Estimates, from a fitted model

# ML-estimated Debye characteristic temperature [K]
La(AlRh)2: 253
BaSiSe2: 199
SiNiP2: 483
Ca1.31Ni12.69As7: 336
Nb3O6N: 488
Y0.01Cu2.99Bi0.5Sb1.5: 234
PdPb4Br4O4: 148
CaCu1.86As1.5Sb0.5: 244